Estimated by a model fitted to DFT

compound & symmetry & case & functional & remark & energy of the +1/0 transition above the valence band top [eV] \\
\hline
monoclinic HfO2 & P21/c & Re substituting for Hf as a nearest neighbour of Ba on the Hf sublattice & surrogate HSE06 & shallow levels aren't counted & 2.4 \\